Estimated by a model fitted to DFT

With ML-estimated r2SCAN+rVV10, we obtain for beryllium(0001) (P6₃/mmc)/lanthanum lutetium oxide (001) (Pnma) (remark: this method failed a lab check: work of separation) a work of separation of 1.73 J/m².

With ML-estimated r2SCAN+rVV10, we obtain for hafnium oxide (210) (Pca2₁)/Zr₃GeO₈(101) (I-42m) a work of separation of 2.95 J/m².

With ML-estimated r2SCAN+rVV10, we obtain for BaNbO₃(100) (Pm-3m)/Y₃Ge₅(001) (Fdd2) a work of separation of 1.83 J/m².

With ML-estimated r2SCAN+rVV10, we obtain for niobium arsenide (001) (I4₁md)/RbSmO₂(10-11) (R-3m) (remark: this method failed a lab check: work of separation) a work of separation of 1.12 J/m².

Calculations on molybdenum phosphide (10-10) (P-6m2)/SrNbO₃(010) (Pnma) with ML-estimated r2SCAN+rVV10 yield a work of separation of 2.07 J/m².

With ML-estimated r2SCAN+rVV10, we obtain for magnesium germanium arsenide (110) (I-42d)/barium titanate (110) (P4mm) a work of separation of 1.24 J/m².

Calculations on C2/m TiO(20-1) on Fm-3m PbS(100) with ML-estimated r2SCAN+rVV10 (remark: this method failed a lab check: work of separation) yield a work of separation of 1.53 J/m².

With ML-estimated r2SCAN+rVV10, we obtain for copper dialuminide (110) (I4/mcm)/PdCoO₂(0001) (R-3m) a work of separation of 5.67 J/m².